Machine-learning estimates for possibly hypothetical materials

| Crystal | Symmetry | System | Theory | Surface energy per unit area [J/m2] |
|---|---|---|---|---|
| Mg3Pd4 | #15 | (011) surface | ML-RPBE | 1.07 |
| Mn2Fe2Rh5Hg3 | P4/mmm | (102) surface | ML-r2SCAN | 1.49 |
| K4BN2Cl | #6 | (101) surface | ML-r²SCAN+rVV10 | 0.32 |
| InY2 | #194 | (0001) surface | ML-PBEsol | 1.17 |